Estimates for ideal, clean interfaces

cubic Co(111) deposited on orthorhombic BaBr2(101) | ML-r2SCAN+rVV10 (remark: this method failed a lab check: work of separation) | work of separation 0.6 J/m²